{"compound": "Al0.0625Ga0.9375P/In0.625Ga0.375P on In0.625Ga0.375P(001)", "method": "ML-HSE06+SOC", "remark": "this method failed a lab check", "VBO (Al₀.₀₆₂₅Ga₀.₉₃₇₅P relative to In₀.₆₂₅Ga₀.₃₇₅P) [eV]": 0.20}
{"compound": "GaAs/InGaAs (In fraction 0.5) interface, strained to GaAs (001)", "method": "ML-HSE06+SOC", "remark": "this method failed a lab check", "VBO (GaAs relative to In₀.₅Ga₀.₅As) [eV]": -0.18}
{"compound": "In0.3125Al0.4375Ga0.25N/In0.125Al0.25Ga0.625N on GaN(10−10)", "method": "ML-HSE06+SOC", "remark": "this method failed a lab check", "VBO (In₀.₃₁₂₅Al₀.₄₃₇₅Ga₀.₂₅N relative to In₀.₁₂₅Al₀.₂₅Ga₀.₆₂₅N) [eV]": 0.07}
{"compound": "Si₀.₂₈₁₂₅Ge₀.₆₅₆₂₅Sn₀.₀₆₂₅/Hg₀.₃₁₂₅Cd₀.₂₅Mg₀.₄₃₇₅S₀.₇₅Se₀.₂₅ interface, strained to InP (110)", "method": "ML-HSE06+SOC", "remark": "this method failed a lab check", "VBO (Si₀.₂₈₁₂₅Ge₀.₆₅₆₂₅Sn₀.₀₆₂₅ relative to Hg₀.₃₁₂₅Cd₀.₂₅Mg₀.₄₃₇₅S₀.₇₅Se₀.₂₅) [eV]": 1.76}
{"compound": "ZnMgS (Zn fraction 0.1875)/AlPSb (Sb fraction 0.25) interface, strained to GaAs (001)", "method": "ML-HSE06+SOC", "remark": "this method failed a lab check", "VBO (Zn₀.₁₈₇₅Mg₀.₈₁₂₅S relative to AlP₀.₇₅Sb₀.₂₅) [eV]": -2.15}
{"compound": "Si0.6875Ge0.21875Sn0.09375/Ge0.96875Sn0.03125 on GaAs(001)", "method": "ML-HSE06+SOC", "remark": "this method failed a lab check", "VBO (Si₀.₆₈₇₅Ge₀.₂₁₈₇₅Sn₀.₀₉₃₇₅ relative to Ge₀.₉₆₈₇₅Sn₀.₀₃₁₂₅) [eV]": -0.46}
{"compound": "AlAsP (P fraction 0.4375)/InP interface, strained to InP (110)", "method": "ML-HSE06+SOC", "remark": "this method failed a lab check", "VBO (AlAs₀.₅₆₂₅P₀.₄₃₇₅ relative to InP) [eV]": -0.02}
{"compound": "GaAsSb (Sb fraction 0.5)/AlGaAs (Al fraction 0.75) interface, strained to In₀.₈₇₅Al₀.₁₂₅P (110)", "method": "ML-HSE06+SOC", "remark": "this method failed a lab check", "VBO (GaAs₀.₅Sb₀.₅ relative to Al₀.₇₅Ga₀.₂₅As) [eV]": 0.79}
{"compound": "InGaAs (In fraction 0.75)/Al₀.₆₂₅Ga₀.₃₇₅As₀.₆₈₇₅P₀.₃₁₂₅ interface, strained to GaAs (001)", "method": "ML-HSE06+SOC", "remark": "this method failed a lab check", "VBO (In₀.₇₅Ga₀.₂₅As relative to Al₀.₆₂₅Ga₀.₃₇₅As₀.₆₈₇₅P₀.₃₁₂₅) [eV]": 0.69}
{"compound": "Hg₀.₁₂₅Cd₀.₃₁₂₅Mg₀.₅₆₂₅S₀.₇₅Te₀.₂₅/AlAsP (P fraction 0.0625) interface, strained to GaAs (001)", "method": "ML-HSE06+SOC", "remark": "this method failed a lab check", "VBO (Hg₀.₁₂₅Cd₀.₃₁₂₅Mg₀.₅₆₂₅S₀.₇₅Te₀.₂₅ relative to AlAs₀.₉₃₇₅P₀.₀₆₂₅) [eV]": -0.37}
{"compound": "ZnSeTe (Te fraction 0.4375)/In₀.₅₆₂₅Al₀.₄₃₇₅As₀.₅₆₂₅P₀.₄₃₇₅ interface, strained to GaAs (001)", "method": "ML-HSE06+SOC", "remark": "this method failed a lab check", "VBO (ZnSe₀.₅₆₂₅Te₀.₄₃₇₅ relative to In₀.₅₆₂₅Al₀.₄₃₇₅As₀.₅₆₂₅P₀.₄₃₇₅) [eV]": 0.06}
{"compound": "In₀.₃₁₂₅Ga₀.₆₈₇₅As₀.₃₁₂₅Sb₀.₆₈₇₅/InAs interface, strained to In₀.₂₅Al₀.₇₅Sb (001)", "method": "ML-HSE06+SOC", "remark": "this method failed a lab check", "VBO (In₀.₃₁₂₅Ga₀.₆₈₇₅As₀.₃₁₂₅Sb₀.₆₈₇₅ relative to InAs) [eV]": 0.41}
{"compound": "MgS/SiGe (Ge fraction 0.6875) interface, strained to GaAs (110)", "method": "ML-HSE06+SOC", "remark": "this method failed a lab check", "VBO (MgS relative to Si₀.₃₁₂₅Ge₀.₆₈₇₅) [eV]": -2.49}
{"compound": "AlGaAs (Al fraction 0.6875)/GaP interface, strained to AlAs₀.₀₆₂₅P₀.₉₃₇₅ (001)", "method": "ML-HSE06+SOC", "remark": "this method failed a lab check", "VBO (Al₀.₆₈₇₅Ga₀.₃₁₂₅As relative to GaP) [eV]": 0.24}
{"compound": "AlGaAs (Al fraction 0.5625)/AlAs interface, strained to GaAs (001)", "method": "ML-HSE06+SOC", "remark": "this method failed a lab check", "VBO (Al₀.₅₆₂₅Ga₀.₄₃₇₅As relative to AlAs) [eV]": 0.26}
{"compound": "CdZnO (Cd fraction 0.125)/InGaN (In fraction 0.1875) interface, strained to Al₀.₆₂₅Ga₀.₃₇₅N (101̄0)", "method": "ML-HSE06+SOC", "remark": "this method failed a lab check", "VBO (Cd₀.₁₂₅Zn₀.₈₇₅O relative to In₀.₁₈₇₅Ga₀.₈₁₂₅N) [eV]": -0.05}
{"compound": "GaAsP (P fraction 0.0625)/Zn₀.₄₃₇₅Cd₀.₁₈₇₅Mg₀.₃₇₅S interface, strained to GaAs (001)", "method": "ML-HSE06+SOC", "remark": "this method failed a lab check", "VBO (GaAs₀.₉₃₇₅P₀.₀₆₂₅ relative to Zn₀.₄₃₇₅Cd₀.₁₈₇₅Mg₀.₃₇₅S) [eV]": 1.82}
{"compound": "InGaAs (In fraction 0.9375)/In₀.₈₇₅Ga₀.₁₂₅As₀.₃₁₂₅P₀.₆₈₇₅ interface, strained to In₀.₂₃₂Ga₀.₇₆₈As (001)", "method": "ML-HSE06+SOC", "remark": "this method failed a lab check", "VBO (In₀.₉₃₇₅Ga₀.₀₆₂₅As relative to In₀.₈₇₅Ga₀.₁₂₅As₀.₃₁₂₅P₀.₆₈₇₅) [eV]": 0.42}
{"compound": "In₀.₄₃₇₅Ga₀.₅₆₂₅As₀.₆₈₇₅P₀.₃₁₂₅/InGaAs (In fraction 0.125) interface, strained to In₀.₁₂₅Ga₀.₈₇₅As (001)", "method": "ML-HSE06+SOC", "remark": "this method failed a lab check", "VBO (In₀.₄₃₇₅Ga₀.₅₆₂₅As₀.₆₈₇₅P₀.₃₁₂₅ relative to In₀.₁₂₅Ga₀.₈₇₅As) [eV]": -0.07}
{"compound": "GaAsSb (Sb fraction 0.6875)/In₀.₂₅Al₀.₄₃₇₅Ga₀.₃₁₂₅As interface, strained to InP (001)", "method": "ML-HSE06+SOC", "remark": "this method failed a lab check", "VBO (GaAs₀.₃₁₂₅Sb₀.₆₈₇₅ relative to In₀.₂₅Al₀.₄₃₇₅Ga₀.₃₁₂₅As) [eV]": 0.74}
{"compound": "InAlAs (In fraction 0.875)/In₀.₁₂₅Al₀.₆₂₅Ga₀.₂₅As₀.₄₃₇₅Sb₀.₅₆₂₅ interface, strained to InP (001)", "method": "ML-HSE06+SOC", "remark": "this method failed a lab check", "VBO (In₀.₈₇₅Al₀.₁₂₅As relative to In₀.₁₂₅Al₀.₆₂₅Ga₀.₂₅As₀.₄₃₇₅Sb₀.₅₆₂₅) [eV]": -0.22}
{"compound": "In0.4375Ga0.5625As0.1875Sb0.8125/In0.5625Ga0.4375As on In0.75Al0.25As(110)", "method": "ML-HSE06+SOC", "remark": "this method failed a lab check", "VBO (In₀.₄₃₇₅Ga₀.₅₆₂₅As₀.₁₈₇₅Sb₀.₈₁₂₅ relative to In₀.₅₆₂₅Ga₀.₄₃₇₅As) [eV]": 0.75}
{"compound": "AlAs0.3125P0.6875/ZnSe on Ge(110)", "method": "ML-HSE06+SOC", "remark": "this method failed a lab check", "VBO (AlAs₀.₃₁₂₅P₀.₆₈₇₅ relative to ZnSe) [eV]": 0.32}
{"compound": "InAsP (P fraction 0.375)/InAsP (P fraction 0.25) interface, strained to In₀.₅₆₂₅Al₀.₄₃₇₅As (110)", "method": "ML-HSE06+SOC", "remark": "this method failed a lab check", "VBO (InAs₀.₆₂₅P₀.₃₇₅ relative to InAs₀.₇₅P₀.₂₅) [eV]": -0.08}